ML estimates for materials that may not exist (not calculations)

two-layer CdAlSe4 | ML-r2SCAN+rVV10 (remark: this method failed a lab check) | work of adhesion (W_ad) 0.30 J m⁻²
Nb15W (I-4) | ML-r2SCAN meta-GGA | enthalpy of formation 0.0 eV per atom
BaMg26O27 (Fm-3m, #225) | ML-r2SCAN+rVV10 | predicted E_g 5.0 eV
P-3m1 CaMg2Bi2(0001) on F-43m TiCoSb(110) | ML-r2SCAN+rVV10 (remark: this method failed a lab check) | ideal work of separation (W_sep) 1.5 J m⁻²
Rb2LiVBr6 (6 0 -1) surface (C2/m, #12) | ML-r2SCAN+U+rVV10 | surface energy σ 0.2 J m⁻²
amorphous Ge16Sn41Te43 | ML-r2SCAN with HSE06's shift (remark: a learned potential made the glass; this method failed a lab check) | predicted Tauc band gap 0.3 eV
Sc4RhPt2 (R-3m, #166) | ML-r2SCAN meta-GGA | electrical resistivity at 300 K 14 uOhm cm
amorphous Co56Si44 oxide | ML-r2SCAN with HSE06's shift (remark: a learned potential made the glass; this method failed a lab check) | predicted Tauc band gap 4.2 eV
Li2ScAsSe4 (P2/m, #10) | ML-r2SCAN meta-GGA | conduction-band effective mass 0.4 m_e
SiO2/HfO2 (amorphous, oxide dipole layer with Ca/Po = 75/25) | ML-r2SCAN meta-GGA (remark: a learned potential made the glass; this method failed a lab check; the HfO2 is largely crystalline) | ΔVt -0.98 V
Ba2La4Sn2TeSe3 (P4mm) | ML-r2SCAN meta-GGA | predicted E_g 0.0 eV
Re3Os electrode on a-ZrO2, with 4.5 O/nm² at the interface | ML-r2SCAN meta-GGA (remark: a learned potential made the glass) | work per unit area to separate the interface without relaxation 2.7 J m⁻²
ZrGeCo (I4mm, #107) | ML-DFT (PBEsol) | electrical resistivity at 300 K 48 uOhm cm
Zr2CuRh4As3 (Fmm2, #42) | ML-r2SCAN meta-GGA | bare plasma frequency ω_pl 2.5 eV
amorphous Ga5Ge48Se40Si7 | ML-HSE06 hybrid DFT (remark: a learned potential made the glass) | predicted bandgap without tail states 1.7 eV
GaAs1−xSbx (x = 0.9375)/AlAs1−xSbx (x = 0.75) heterostructure, pseudomorphic on InAs0.6875Sb0.3125(001) | ML-HSE06+SOC (remark: this method failed a lab check) | VBO (GaAs0.0625Sb0.9375 − AlAs0.25Sb0.75) 0.5 eV